Values estimated by a neural network (not simulated directly)

ML-HSE06 hybrid DFT run on CeNdSc2O6 [P-1], (1-10) surface, from the bulk band edges (remark: 4f levels left out) finished: ionization energy = 4.25 eV
ML-r2SCAN meta-GGA run on Mo2N [Fd-3m], (100) surface finished: surface energy = 2.15 J/m2